* GaPSe [Pbam]: ML-r²SCAN+rVV10 estimated electronic band gap 1.4 eV